ZrSbNi2Ge4 [P4mm]; ML-r2SCAN meta-GGA; log moment slope with log volume: 2.39